Estimates, from a fitted model

Columns: ML-estimated formation energy [eV/atom]; ML-estimated heat conductivity [W/(cm K)]
PrAl4Pd -0.67, 0.241
Be₃Se₄S -0.71, 0.050
HfSb -0.73, 0.132
Lu₅AlS₉ -2.10, 0.0188
LiSe -1.04, 0.0160
CsAgTi4 0.03, 0.082
LaAlBr₆ -1.87, 0.0070
MgAg₂ -0.15, 1.90